These calculated values have been blurred a little, so none is exact

| Compound | Space group | System | Functional | 3D migration energy barrier Em [eV] |
|---|---|---|---|---|
| AlAs | F-43m | B migration by the interstitial mechanism, zinc-blende, charge -1 | approximate DFT (r2SCAN) | 0.29 |